These calculated values have been blurred a little, so none is exact

{"compound": "cubic BN", "system": "Ga_B bound to a nearest-neighbour B vacancy in the -3 charge state", "method": "approximate HSE06", "kinetic barrier to long-range diffusion (in all three dimensions) [eV]": 3.18}
{"compound": "4H-SiC", "system": "arsenic substituting for silicon next to a carbon atom at an interstitial site", "method": "approximate HSE06", "+2/+1 transition level relative to the CBM (downward) [eV]": 1.72}
{"compound": "GaN", "space_group": "P63mc", "system": "B hopping via vacancies, wurtzite, on Ga's site, paired with a vacancy of Ga, charge -3", "method": "approximate r2SCAN", "energy barrier for diffusion (excluding formation) (in all three dimensions) [eV]": 1.78}
{"compound": "monoclinic HfO2", "space_group": "P21/c", "system": "interstitial N next to interstitial N", "method": "approximate HSE06", "remark": "N_i–N_i(+6) may not be converged; N_i can rearrange into a lower defect", "energy released by the reaction N_i(+3) + N_i(+3) → N_i–N_i(+6) [eV]": -1}